Machine-learning estimates, not calculations

HoTl(100) (Pm-3m)/yttrium disilicide (10-10) (P6/mmm) / surrogate r2SCAN+rVV10 / work of separation: 2.61 J/m²
I4/mcm Mo2B(211) on P63/mmc WSe2(0001) / surrogate r2SCAN+rVV10 (remark: this method failed a lab check: work of separation) / work of separation: 0.91 J/m²
MgCu2(100) (Fd-3m)/BiGaO3(100) (Pcca) / surrogate r2SCAN+rVV10 (remark: this method failed a lab check: work of separation) / work of separation: 1.84 J/m²
platinum manganese (110) (P4/mmm)/Ga4GeO8(001) (C2/m) / surrogate r2SCAN+rVV10 (remark: this method failed a lab check: work of separation) / work of separation: 1.83 J/m²